Estimates from a network trained on simulations for possibly hypothetical materials

tetragonal MoSi2(001) on a hexagonal NbAu2(11-20) substrate by ML-r2SCAN+rVV10 (remark: this method failed a lab check) -> work of separation 3.6 J/m^2
Y0.5La0.5ScO3/PbSnO3 heterojunction, strained to SrTiO3 (001) by an ML model of a dielectric-dependent hybrid + spin-orbit coupling (remark: this method failed a lab check) -> CBM of PbSnO3 relative to La0.5Y0.5ScO3 -2.7 eV
amorphous H35B27N26C12 at 2.007 g/cm³ by ML-r2SCAN+rVV10 (remark: a learned potential made the glass) -> E_form -0.5 eV per atom
triclinic Ag2BaS3SeSn in P1, N incorporated on the S sublattice by ML-HSE06 (remark: further charges may be stable) -> charge-state transition level (0/-) referenced to the VBM 0.0 eV
Mo(110) on TaN(001) (rock salt structure) by ML-r2SCAN+rVV10 (remark: this method failed a lab check) -> work of separation 3.8 J/m^2
Ga7Al24ReN32 in P1, (011) surface by ML-r2SCAN -> surface energy per unit area 2.1 J/m^2
rhombohedral Sb2Sc3Sn3Te7Zn in R-3m by ML-r2SCAN -> free-carrier plasma frequency 2.2 eV
orthorhombic AlMgNO in Pca21 by ML-r2SCAN -> optical dielectric constant 3.5
TiS2/1L WS2 junction by ML-r2SCAN+rVV10 -> unrelaxed work of adhesion 0.3 J/m^2
monoclinic Ag2CdS3SeSn in Cm, N incorporated on the S sublattice, at the chemical potential limit most favorable to the defect by ML-r2SCAN+rVV10 with HSE06 band edges (remark: further charges may be stable) -> defect formation energy E^f for a mid-gap Fermi level 3.6 eV
tetragonal Mn2TiV6 in I4/mmm by ML-r2SCAN -> predicted bandgap energy 0.0 eV
tetragonal AlH4La in P4/nmm by ML-r2SCAN -> predicted bandgap energy 0.0 eV
triclinic Nb3Pd2Sc4 in P-1, (100) face by ML-PBEsol -> surface energy per unit area 1.6 J/m^2
Mo3Sc on amorphous ZrO2 by ML-r2SCAN (remark: a learned potential made the glass) -> unrelaxed W_sep 3.9 J/m^2
Mg8NiAsCl10 in I41/a by ML-r2SCANh (remark: without LO-TO splitting) -> highest phonon wavenumber at q = 0 (without LO–TO splitting) 375 1/cm
W–Si–Y–O glass (19.7 at.% W, 4.4 at.% Si, 3.3 at.% Y and 72.7 at.% O) by ML-r2SCAN+rVV10 (remark: a learned potential made the glass) -> E_form -2.5 eV per atom